| compound | symmetry | system | method | result |
|---|---|---|---|---|
| Ba3Bi4 | Fdd2 | (100) surface | an ML model of the study of adsorption in HSE06 (starting from r2SCAN+rVV10's structures) | O adsorption energy (HSE06) -0.2 eV |
| cubic KCl(110)/cubic BaSnO3(100) | - | - | ML-r2SCAN+rVV10 with HSE06 band edges | Ev(KCl) - Ev(BaSnO3) -0.7 eV |